Machine-learning estimates for known or invented materials (not simulated directly).

| crystal | symmetry | case | functional | remark | result |
|---|---|---|---|---|---|
| a-SiO2 covered by Ir3Si | - | - | ML-r2SCAN | a learned potential made the glass | unrelaxed Wad 0.56 J m-2 |
| Y-Ga compound YGa3 | Pm-3m | (221) slab | ML-r2SCAN | - | surface energy 0.93 J m-2 |